Surrogate-model predictions

1. Im-3m Nb(100) on I41/a CaWO4(001): ML-r2SCAN+rVV10 (remark: this method failed a lab check: work of separation) work of separation 1.93 J/m²
2. P-6m2 MoC(11-20) on a R-3m BaNiF6(11-20) substrate: ML-r2SCAN+rVV10 (remark: this method failed a lab check: work of separation) work of separation 2.62 J/m²
3. Pm-3m LaSn3(100) on a Fm-3m Pb(110) substrate: ML-r2SCAN+rVV10 work of separation 1.18 J/m²
4. Im-3m V(110) on an Ibam Ba2ZnSb2(110) substrate: ML-r2SCAN+rVV10 (remark: this method failed a lab check: work of separation) work of separation 1.28 J/m²
5. Pmmn TaNi3(010) on a R-3c Ni3C(01-12) substrate: ML-r2SCAN+rVV10 work of separation 5.27 J/m²
6. Cmcm ScSi(111) on a Cmcm VB(010) substrate: ML-r2SCAN+rVV10 work of separation 3.64 J/m²
7. Fd-3m ZrMo2(110) on R-3c TeO3(01-12): ML-r2SCAN+rVV10 (remark: this method failed a lab check: work of separation) work of separation 8.18 J/m²
8. Nb(110)–TaN-terminated TaN(11−21) (ε-TaN type) interface: ML-r2SCAN+rVV10 (remark: this method has passed no lab check, and failed one on pairs that react) work of separation 3.94 J/m²
9. Pm-3n V3Sn(110) on a P2_1/m NbSe3(001) substrate: ML-r2SCAN+rVV10 work of separation 3.66 J/m²
10. I4/mmm La2BiO2(101) on a P6_3/mmc MnSb(10-10) substrate: ML-r2SCAN+rVV10 work of separation 1.06 J/m²
11. Ag(111)–C(110) (diamond type) interface: ML-r2SCAN+rVV10 (remark: this method failed its lab check) work of separation 1.99 J/m²
12. P-42_1c Pd4S(110) on a Cmce P(010) substrate: ML-r2SCAN+rVV10 (remark: this method failed a lab check: work of separation) work of separation 2.36 J/m²
13. Imm2 SrSi6N8(110) on a Pmc2_1 ScAlN2(100) [wurtzite (11-20)] substrate: ML-r2SCAN+rVV10 work of separation 2.89 J/m²
14. I41md TaAs(101) on Pnma BiCuS2(001): ML-r2SCAN+rVV10 (remark: this method failed a lab check: work of separation) work of separation 1.41 J/m²
15. I4/mmm ZrAl3(101) on Fm-3m VH2(111): ML-r2SCAN+rVV10 work of separation 2.26 J/m²
16. R-3m NaInSe2(01-12) on an I4/mmm Pr2O2Te(101) substrate: ML-r2SCAN+rVV10 work of separation 0.45 J/m²
17. Fd-3m ZnCr2O4(100) on a Fd-3m CoCr2O4(100) substrate: ML-r2SCAN+rVV10 work of separation 4.68 J/m²
18. P4/mbm Nb3B2(100) on a Pm-3m AuZn(110) substrate: ML-r2SCAN+rVV10 work of separation 3.2 J/m²
19. R-3m PtCoO2(0001) on P42/mnm ZnF2(110): ML-r2SCAN+rVV10 (remark: this method failed a lab check: work of separation) work of separation 1.79 J/m²
20. P4/mmm MnPd(001) on F-43m InP(100): ML-r2SCAN+rVV10 (remark: this method failed a lab check: work of separation) work of separation 2.44 J/m²
21. Fm-3m NbN(100) on an I4_1/amd Zr9S2(001) substrate: ML-r2SCAN+rVV10 work of separation 3.21 J/m²
22. I4_1md NbP(001) on a R-3c Al2O3(0001) substrate: ML-r2SCAN+rVV10 (remark: this method failed a lab check: work of separation) work of separation 1.74 J/m²
23. Fd-3m Ca2Ta2O7(100) on a Fm-3m LiF(100) substrate: ML-r2SCAN+rVV10 work of separation 0.3 J/m²
24. Hf(0001) on Ni2Si(100) (Co2Si structure): ML-r2SCAN+rVV10 (remark: this method has passed no lab check, and failed one on pairs that react) work of separation 4.28 J/m²